Surrogate-model predictions for materials that may not exist (not simulated directly):

Task: estimate the ML-rev-vdW-DF2 result for VNi2Pt2 [C2/m].
Answer: predicted band gap 0.0 eV

Q: What does ML-r2SCAN meta-GGA give for monoclinic Cl₂F₄TiTl₂ [C2/m, monoclinic]?
A: The predicted band gap is 3.0 eV.